Q: What does ML-HSE06 give for ordered Cs0.5Rb0.5MgCl3 (Pmn21)?
A: The predicted E_gap is 6.1 eV.

Q: What does ML-r2SCAN+rVV10 with HSE06 band edges give for P-3m1 TiSe2(0001) on P3121 AlPO4(10-10), fit 2 (remark: this method failed a lab check)?
A: The Schottky barrier to the conduction band is 1.9 eV.

Task: estimate the ML-r2SCAN, quasi-harmonic to first order result for Sc2TiN3 (I4/mmm).
Answer: direction-averaged linear expansion coefficient αL(300 K) computed with the r2SCAN functional 8 ppm/K

Task: estimate the ML-r2SCAN+rVV10 result for the (011) surface of RbSmZnTe3 (Cmcm) (from the bulk band edges) (remark: 4f levels left out).
Answer: VBM depth below vacuum 5.1 eV